At 300 K, PaI<sub>5</sub> has an ML-estimated formation enthalpy of -0.94 eV per atom.
At 300 K, ThRb<sub>2</sub>CI<sub>10</sub> has an ML-estimated formation enthalpy of -0.84 eV per atom.